{"compound": "AgNiHgSnS4(001) surface", "space_group": "I-4, tetragonal", "method": "ML-r2SCAN", "surface energy per unit area [J m⁻²]": 0.39}
{"compound": "V5Pd25Te8", "space_group": "I4/m", "system": "(210) surface", "method": "ML-PBEsol", "surface energy per unit area [J m⁻²]": 1.02}
{"compound": "Hf4Ni2Tl5(100) surface", "space_group": "P2/m, monoclinic", "method": "ML-r2SCAN", "surface energy per unit area [J m⁻²]": 0.75}
{"compound": "Ag12TlBi3F28(021) surface", "space_group": "Immm, orthorhombic", "method": "ML-r2SCAN", "surface energy per unit area [J m⁻²]": 0.33}